According to ML-r2SCAN, the Na-Sr-Sn compound Na10SrSn12 in I-43m (at 300 K) has a κL (isotopically pure) of 0.50 W/m-K. According to ML-r²SCAN+rVV10, Pd(100)/single-layer SnSe2 has an ideal work of separation (unrelaxed) of 2.59 J/m². According to ML-r²SCAN+rVV10 with HSE06 band edges, TiSe2/single-layer PbI2 (remark: this method failed a lab check) has a barrier height ΦBn of 1.26 eV. At the ML-r²SCAN+rVV10 level, monolayer GaS on ZrN(100) shows an ideal work of separation (unrelaxed) of 1.45 J/m². According to ML-r²SCAN+rVV10, A15 W(111) on top of Zr3Al3C5(0001) (remark: this method failed a lab check) has a work of separation per unit area of 4.16 J/m². According to ML-HSE06, a (010)-oriented surface of double perovskite Ca2MnWO6 (from the bulk band edges) has an ionization potential (IP) of 6.14 eV. According to ML-r²SCAN+U, MgNiCO4 in Pnma has a bulk modulus K of 137 GPa. At the ML-r2SCAN level, LiGa2(HNbO4)(NbO4) in P-1 shows a mh* of 7.3 m₀. According to ML-r2SCAN, Tb3Sb5O12 in I-43m has a high-frequency dielectric constant of 4.66. At the ML-r²SCAN+rVV10 level, a Nb(110) coating on SrF2(110) (fluorite type) (remark: this method failed a lab check) shows an interface separation energy of 0.66 J/m². At the ML-r²SCAN+rVV10 level, SrIn2Se2Te2 in Cccm (at 300 K) shows a κL (isotopically pure) of 1.30 W/m-K. At the ML-r²SCAN+rVV10 level, Pt2Si(112) on top of CrSi2(10-10) (remark: this method failed a lab check) shows a work of separation per unit area of 3.38 J/m². According to ML-r²SCAN+rVV10, a NiAl(110) coating on GaPO4(01−12) (berlinite type) (remark: this method failed a lab check) has an interface separation energy of 0.89 J/m². According to an ML model of a learned potential, a-S0.52Te0.4Sb0.08 has a density of 4.33 g cm⁻³. According to ML-r2SCAN, MgZn6Ni2Hg3Se12 in P2_1/c has a r2SCAN-calculated ε_inf of 8.2. According to ML-r2SCAN, the Ti-Co-Ga compound TiCo7Ga16 in I4/mmm has a plasma frequency ωp of 3.27 eV. At the ML-r2SCAN level, Na8CeO6 in R-3 shows a mh* of 10.8 m₀. According to ML-r²SCAN+rVV10 with HSE06 band edges, Ni3B(010) deposited on SiS2(010) (remark: this method failed a lab check) has a barrier height ΦBn of 1.89 eV. According to ML-r²SCAN+rVV10, In(101)/single-layer h-BN has an ideal work of separation (unrelaxed) of 0.30 J/m². At the ML-PBEsol level, a (0001)-oriented surface of chromium platinum sulfide (CrPt3S2) in P6_3/mmc shows an E_surf of 0.79 J/m². According to ML-r²SCAN+rVV10 with HSE06 band edges, AlF3(01-12)/Sr2TiO4(001) has a valence-band offset (film minus the substrate) of -6.83 eV. At the ML-r²SCAN+rVV10 level, Zn2PN3(100) on top of LaZn5(0001) (remark: this method failed a lab check) shows a work of separation per unit area of 1.92 J/m². At the ML-r²SCAN+rVV10 with HSE06 band edges level, a bromine dopant on an oxygen site in ZnReO3F3 in Pmn2_1 (remark: further charges may be stable) shows an ε(+/0) − Ev of 3.13 eV. According to ML-r2SCAN, Li7Ge2B3O12 in P-4 has a shear modulus G of 68 GPa.